Estimates for ideal, clean interfaces

hexagonal NbB₂(0001) on hexagonal SrPd₅(101̄0) by ML-estimated r2SCAN+rVV10 => ideal work of separation (W_sep) 4.8 J/m^2
Fm-3m LaH2(110) on Fm-3m NaCl(100) by ML-estimated r2SCAN+rVV10 (remark: this method failed a lab check: work of separation) => ideal work of separation (W_sep) 0.53 J/m^2
Pnma NiSi(011) on Fm-3m Al(100) by ML-estimated r2SCAN+rVV10 => ideal work of separation (W_sep) 2.31 J/m^2
orthorhombic P(010) on hexagonal BeO(101̄0) by ML-estimated r2SCAN+rVV10 => ideal work of separation (W_sep) 0.39 J/m^2
Li-terminated LiAlO₂(101) with a CuAu(101) overlayer by ML-estimated r2SCAN+rVV10 (remark: this method failed a lab check: a work of adhesion's change between two substrates) => separation work 0.55 J/m^2
hexagonal close-packed Os(0001) on trigonal BaSb₂O₆(101̄1) by ML-estimated r2SCAN+rVV10 (remark: this method failed a lab check: work of separation) => ideal work of separation (W_sep) 1.66 J/m^2
tetragonal PdHg(110) on CsCl-type TbMg(110) by ML-estimated r2SCAN+rVV10 => ideal work of separation (W_sep) 2.41 J/m^2
Cmcm ZrSi(010) on Im-3m Ir3Ge7(100) by ML-estimated r2SCAN+rVV10 => ideal work of separation (W_sep) 2.3 J/m^2